Surrogate-model predictions

crystal; space group; system; method; result
zinc-blende InP; -; Fe on the In sublattice as a nearest neighbour of F on the P sublattice; ML-estimated HSE06; pair binding energy (F_P(0) + Fe_In(-1) → F_P–Fe_In(-1)) 0.58 eV
monoclinic HfO2; -; La substituting for Hf adjacent to the Ag_Hf substitutional defect; ML-estimated HSE06; energy lowering upon pairing, Ag_Hf(-2) + La_Hf(-1) → Ag_Hf–La_Hf(-3) 0.09 eV
alpha-quartz SiO2; P3221; Cd replacing a Si atom next to a P atom occupying a Si site; estimated HSE06; binding energy with pair and constituents neutral 6.36 eV
InGaZnO4; P2/m; Sb_Ga-V_O complex, an ordered alloy; ML-estimated HSE06; Fermi-level-dependent binding energy at the conduction band's bottom 1.18 eV
wurtzite GaN; P63mc; Y-on-Ga substitution directly beside In occupying one Ga site; ML-predicted HSE06; complex binding energy with E_F at mid-gap -0.05 eV
zinc-blende GaAs; -; Li on the Ga sublattice and interstitial Li side by side; ML-HSE06; association energy for Li_Ga(-2) + Li_i(+1) → Li_Ga–Li_i(-1) 0.97 eV
monoclinic Ga2O3; -; nearest-neighbour pair of substitutional O on the Ga site and the Mo-on-Ga substitution; ML-estimated HSE06; binding energy of the pair in charge state +1 1.02 eV
2H-MoS2; -; Ba_Mo-Ni_i pair; surrogate HSE06; binding energy (positive if they attract) (Ba_Mo(-2) + Ni_i(+1) → Ba_Mo–Ni_i(-1)) 1.01 eV